Compound	Space group	System	Method	E_form [eV]
CdGa2SiN4	I-42m	neutral nitrogen vacancy (V_N), N-rich regime	ML-DFT (r2SCAN)	3.6
magnesium dichromate	P21/c	neutral chromium vacancy (V_Cr), Cr-rich regime	ML-DFT (r2SCAN)	9.5